Surrogate-model predictions

crystal; functional; remark; work of separation per unit area [J m⁻²]
P6/mmm YSi2(11-20) on R-3m Tl2O(0001); ML-predicted r²SCAN+rVV10; this method failed a lab check: work of separation; 0.5
P4/mmm TaRu(101) on R-3m NaN3(01-12); ML-predicted r²SCAN+rVV10; this method failed a lab check: work of separation; 1